Estimated by a model fitted to DFT

W (110)/N-terminated Ti3AlN (001) by ML-estimated r²SCAN+rVV10 (remark: this method has passed no lab check, and failed one on pairs that react) => interfacial cleavage energy 4.05 J m⁻²
R-3 ZnTiO3 (0001) grown on R-3m LiRhO2 (0001) by ML-estimated r²SCAN+rVV10 => work of separation (WoS) 1.65 J m⁻²
I4/m Nb5Se4 (100) grown on P6/mmm BaAg5 (11-21) by ML-estimated r²SCAN+rVV10 => work of separation (WoS) 0.9 J m⁻²
I222 Ag2BaSnSe4 (001) grown on R-3m AgScO2 (01-12) by ML-estimated r²SCAN+rVV10 => work of separation (WoS) 0.46 J m⁻²